Predictions of a model fitted to DFT for possibly hypothetical materials (not first-principles results).

Crystal  Space group  Functional  Birefringence in the long-wavelength limit
Cs$_4$Gd$_4$CoCu$_3$O$_{12}$  #1  ML-r²SCAN+U shifted to the HSE06 gap  0.189
TlK$_2$NpO$_5$  #147  ML-r²SCAN shifted to the HSE06 gap + spin-orbit coupling  0.057
Li$_2$YBiSe$_4$  #10  ML-r²SCAN shifted to the HSE06 gap + spin-orbit coupling  0.209
Pb$_{10}$H$_8$Cl$_2$I$_2$N$_2$Pd  #14  ML-r²SCAN+rVV10 shifted to the HSE06 gap  0.127
GeMo$_2$O$_4$F$_2$  #62  ML-r²SCAN+U shifted to the HSE06 gap  0.069
ZnAs2  Pna21  ML-r²SCAN+rVV10 shifted to the HSE06 gap  0.109
BiGa$_3$S$_6$  #1  ML-r²SCAN shifted to the HSE06 gap  0.114
Fe2TiF8  C2/m  ML-r²SCAN shifted to the HSE06 gap  0.123
RaZr(PO4)2  P-3  ML-r²SCAN shifted to the HSE06 gap  0.0210
C$_2$H$_4$K$_2$N$_2$O$_5$  #14  ML-r²SCAN+rVV10 shifted to the HSE06 gap  0.186
Sr$_3$OF$_6$  #1  ML-r²SCAN+U shifted to the HSE06 gap  0.050
K2PtCl3F  Amm2  ML-r²SCAN+rVV10 shifted to the HSE06 gap  0.192
Zr$_2$(MoO$_4$)$_3$  #148  ML-r²SCAN shifted to the HSE06 gap  0.040
HgCaYRuO$_6$  #7  ML-r²SCAN shifted to the HSE06 gap  0.072
SrAl2GeO6  P312  ML-r²SCAN shifted to the HSE06 gap  0.0237
Mg$_3$CoRhO$_6$  #2  ML-r²SCAN+U shifted to the HSE06 gap  0.57
KCr$_5$S$_8$  #8  ML-r²SCAN shifted to the HSE06 gap  0.144
SrPt2S4  P21/m  ML-r²SCAN+rVV10 shifted to the HSE06 gap  0.226
KYSe$_2$  #166  ML-r²SCAN+rVV10 shifted to the HSE06 gap  0.116
rhombohedral HgTl2SmCl6  R3, no. 146  ML-r²SCAN+rVV10 shifted to the HSE06 gap  0.034
monoclinic MnY2S4  C2/m, no. 12  ML-r²SCAN shifted to the HSE06 gap  0.073
Ti$_2$V$_3$Zn$_2$AsO$_{16}$  #8  ML-r²SCAN shifted to the HSE06 gap  0.105
IrCoP$_4$O$_{12}$  #15  ML-r²SCAN+U shifted to the HSE06 gap  0.033
NaCaTlClF$_{11}$  #139  ML-r²SCAN shifted to the HSE06 gap  0.040
BaFeInO$_4$  #63  ML-r²SCAN+U shifted to the HSE06 gap  0.088
Li4SbO4F  Cc  ML-r²SCAN shifted to the HSE06 gap  0.0255
niobium oxide trifluoride (NbOF$_3$)  #19  ML-r²SCAN shifted to the HSE06 gap  0.114
RbO2  P21/c  ML-r²SCAN shifted to the HSE06 gap  0.179
Ba$_{24}$Sr$_7$CaO$_{32}$  #160  ML-r²SCAN shifted to the HSE06 gap  0.0019
Mg$_3$Be$_2$H$_{10}$  #5  ML-r²SCAN shifted to the HSE06 gap  0.030
AuAsNTe  #4  ML-r²SCAN shifted to the HSE06 gap  0.61
Ag$_3$La$_3$PuO$_8$  #166  ML-r²SCAN shifted to the HSE06 gap  0.083